Estimated by a model fitted to DFT

Formula; Case; Functional; Remark; Transition level for 0/-1 relative to the VBM [eV]
monoclinic HfO2; Be substituting for Hf next to In replacing a Hf atom; ML-HSE06; shallow levels aren't counted; 1